Machine-learning estimates, not calculations

{"formula": "Au(111)–Ti-terminated Ti2AlN(0001) (211 MAX type) interface", "xc": "estimated r2SCAN+rVV10", "remark": "this method has passed no lab check, and failed one on pairs that react", "work of separation [J/m²]": 4.59}
{"formula": "Cmce CoGe2(110) on I4/mmm TiH2(101)", "xc": "estimated r2SCAN+rVV10", "work of separation [J/m²]": 2.48}
{"formula": "Pnma SrCaGe(001) on Pna21 MgGeN2(010)", "xc": "estimated r2SCAN+rVV10", "work of separation [J/m²]": 1.39}
{"formula": "I4/mmm SrO2(001) on P-3m1 Hf2N2S(01-11)", "xc": "estimated r2SCAN+rVV10", "work of separation [J/m²]": 0.92}
{"formula": "Pmn21 WTe2(001) on Pnma Ni2Si(001)", "xc": "estimated r2SCAN+rVV10", "work of separation [J/m²]": 1.04}
{"formula": "Ca(111)–Sr-terminated SrMoO3(001) (cubic perovskite type) interface", "xc": "estimated r2SCAN+rVV10", "remark": "this method has passed no lab check, and failed one on pairs that react", "work of separation [J/m²]": 1.09}
{"formula": "F-43m AlSb(100) on P-1 Fe3Al2Si3(001)", "xc": "estimated r2SCAN+rVV10", "work of separation [J/m²]": 2.63}
{"formula": "R-3m Bi(01-12) on I41/a CaWO4(101)", "xc": "estimated r2SCAN+rVV10", "remark": "this method failed a lab check: work of separation", "work of separation [J/m²]": 0.31}
{"formula": "Pm-3m ScAl3(110) on Pnma CsPbBr3(010)", "xc": "estimated r2SCAN+rVV10", "remark": "this method failed a lab check: work of separation", "work of separation [J/m²]": 1.17}
{"formula": "Cmcm NbB(010) on P4132 Mo3Al2C(110)", "xc": "estimated r2SCAN+rVV10", "work of separation [J/m²]": 4.61}
{"formula": "Pm-3m TbMg(111) on Pm-3m VRh3(110)", "xc": "estimated r2SCAN+rVV10", "work of separation [J/m²]": 4.06}
{"formula": "Fm-3m Rh(100) on Pm-3m VRh3(100)", "xc": "estimated r2SCAN+rVV10", "work of separation [J/m²]": 6.83}